Estimates, from a fitted model

For each compound: ML-estimated lattice constant c [Å]; ML-estimated Debye characteristic temperature [K]; ML-estimated bulk modulus K [GPa]; ML-estimated formation enthalpy [eV/atom]; ML-estimated volume per atom [Å³ per atom]
Nd$_{0.8}$Y$_{0.2}$ (R-3m) | 20.08, 169, 34.8, -0.05, 34
SnK$_2$F$_6$ (P4$_2$/mnm) | 5.01, 256, 26.4, -2.98, 15.6
Zn$_2$YbO$_2$ (P-3m1) | 9.80, 350, 108, -1.99, 13.6
CuSnCa (P6$_3$mc) | 7.17, 300, 56, -0.45, 22
Sr7Nd6SnO18 (R-3) | 15.50, 381, 104, -3.30, 16.1
CsBrCl$_2$ (R-3m) | 12.31, 116, 9.3, -1.27, 34
YSiPt (P6$_3$/mmc) | 7.87, 299, 141, -1.21, 18.6
CdCs$_4$Br$_6$ (R-3c) | 16.11, 114, 12.1, -1.86, 40
Fe$_2$Ge$_{1.98}$Si$_{0.02}$La (I4/mmm) | 11.62, 317, 100, -0.50, 17.8
Co$_{2.35}$Sc$_{0.65}$SbO$_6$ (R3) | 14.65, 515, 179, -1.90, 10.9
RhBiSr$_3$O$_6$ (R-3c) | 12.72, 340, 104, -2.27, 14.9
Ni$_3$Sc$_4$Ba$_3$O$_{12}$ (I4/mcm) | 9.26, 431, 132, -2.96, 13.0
Yb$_2$Sr$_3$Cl$_2$O$_5$ (I4/mmm) | 18.31, 327, 77, -3.35, 17.6
NaBi(Te2O5)2 (P42/nbc) | 13.53, 240, 37.3, -1.26, 16.2
Ta1.78Nb1.22 (P63/mmc) | 9.93, 253, 183, -0.04, 18.1
YbMnAsO (P4/nmm) | 9.43, 262, 79, -1.89, 16.9